Estimates for ideal, clean interfaces

Fm-3m BaS(100) on P42/mnm ZnSb2O6(100); ML-r²SCAN+rVV10; work of separation W$_{sep}$: 1 J/m^2
Fd-3m ZrMo2(111) on Pm-3m HfIr3(100); ML-r²SCAN+rVV10; work of separation W$_{sep}$: 6.3 J/m^2
cubic CoSi (111) on a hexagonal WS$_{2}$ (0001) substrate; ML-r²SCAN+rVV10 (remark: this method failed a lab check: work of separation); work of separation W$_{sep}$: 1.4 J/m^2
α-B$_{6}$O (01$\bar{1}$2) on an orthorhombic SrCaSn (001) substrate; ML-r²SCAN+rVV10; work of separation W$_{sep}$: 1.7 J/m^2
Fm-3m Rb2O(110) on P63/mmc TlInS2(0001); ML-r²SCAN+rVV10; work of separation W$_{sep}$: 0.6 J/m^2
CrB-type NiB (010) on a B2 TiRe (100) substrate; ML-r²SCAN+rVV10; work of separation W$_{sep}$: 4.4 J/m^2
cubic V$_{3}$Sb (111) on an orthorhombic TiGe$_{2}$ (010) substrate; ML-r²SCAN+rVV10; work of separation W$_{sep}$: 3.3 J/m^2
cubic TiRu (111) on a rhombohedral MgPSe$_{3}$ (0001) substrate; ML-r²SCAN+rVV10 (remark: this method failed a lab check: work of separation); work of separation W$_{sep}$: 2.4 J/m^2
Ti-terminated CaTiO$_{3}$ (010) (orthorhombic perovskite type) with a TiN (001) overlayer; ML-r²SCAN+rVV10 (remark: this method failed a lab check: a work of adhesion's change between two substrates); work of separation W$_{sep}$: 2.1 J/m^2
F-43m TiPtGe(100) on R-3m KSmS2(10-14); ML-r²SCAN+rVV10; work of separation W$_{sep}$: 1.3 J/m^2
tetragonal MgSiAs$_{2}$ (101) on a cubic SrF$_{2}$ (110) substrate; ML-r²SCAN+rVV10; work of separation W$_{sep}$: 0.7 J/m^2
B2 YAg (100) on a trigonal Hf$_{2}$N$_{2}$S (0001) substrate; ML-r²SCAN+rVV10 (remark: this method failed a lab check: work of separation); work of separation W$_{sep}$: 2.5 J/m^2